Estimates, from a fitted model

The ML-estimated room-temperature resistivity associated with PrPt2B2N is 57 μΩ cm.